# ML estimates (not simulated directly)

Ge9H25C14N5O7F [P1] / ML-r2SCAN+rVV10 shifted to the HSE06 gap / direct-transition absorption onset at α = 10 × 10⁴ cm⁻¹: 4.50 eV
MoSi15F64 [P-43m] / ML-r2SCAN shifted to the HSE06 gap / direct-transition absorption onset at α = 10 × 10⁴ cm⁻¹: 7.66 eV
Rb2SeF6 [P63mc] / ML-r2SCAN shifted to the HSE06 gap / direct-transition absorption onset at α = 10 × 10⁴ cm⁻¹: 6.15 eV
ordered Mg0.75Zn0.25O [P63/mmc] / ML-r2SCAN+rVV10 shifted to the HSE06 gap / direct-transition absorption onset at α = 10 × 10⁴ cm⁻¹: 5.36 eV